Approximate values from a learned model for materials that may not exist.

| Formula | Space group | System | Method | Remark | Result |
|---|---|---|---|---|---|
| YGeS3 | P21/c, #14 | - | ML-HSE | - | estimated band-gap energy 2.8 eV |
| (011) MgTi5O11 surface | P21/c, #14 | - | ML-r²SCAN | - | ionization potential (IP) 7.7 eV |
| Au(001)/La2SiO5(−101) | - | - | ML-r2SCAN+rVV10 with HSE06 band edges | - | φBn 3.5 eV |
| RbCuHfSe3 | Pnma, #62 | - | ML-HSE | - | estimated band-gap energy 1.2 eV |
| (010) HoPtGe surface | Cmcm, #63 | - | ML-r2SCAN+rVV10 | - | work function 3.8 eV |
| RbZnI3 | R3c | temperature: 300 | ML-r²SCAN | - | average lattice thermal conductivity κL at 300 K without isotope scattering (Boltzmann transport equation, r2SCAN) 0.24 W m⁻¹ K⁻¹ |
| non-crystalline B12.8Si9.7Ti6.9Ta5.2O65.4 | - | - | ML-r2SCAN+rVV10 | a learned potential made the glass | Young's modulus 56 GPa |
| interface between PdCu and CdTe(001) | - | - | ML-r²SCAN | - | interfacial energy 0.4 J/m² |
| (20-1) Pt3RhTe8 surface | C2/m, #12 | - | ML-r²SCAN | - | work function 4.8 eV |
| hexagonal Ti(0001)/chalcopyrite-type CuPN2(100) Schottky contact | - | - | ML-r2SCAN+rVV10 with HSE06 band edges | this method failed a lab check | φBn 1.9 eV |
| YVGe3 | P63/mmc, #194 | - | ML-r²SCAN | - | rigidity modulus 67 GPa |
| K2GeSi3O9 | P1, #1 | - | ML-r²SCAN | - | rigidity modulus 30 GPa |
| K2PrSbSe6S6 | P21/m, #11 | potassium vacancy hopping, ion charge: 2, path: the easiest | ML-r2SCAN+rVV10 on a learned potential's paths | - | migration barrier 0.7 eV |
| LiMg2AlTe4 | I-42m | (001) surface, from the bulk band edges | ML-r2SCAN+rVV10 | - | ionization potential (IP) 6.7 eV |
| SrGa6Co4RhO18 | P-1 | - | ML-r2SCAN+U | - | mh* 7 m_e |
| (001) La2NiRh surface | Amm2, #38 | - | ML-r²SCAN | - | surface formation energy 0.7 J/m² |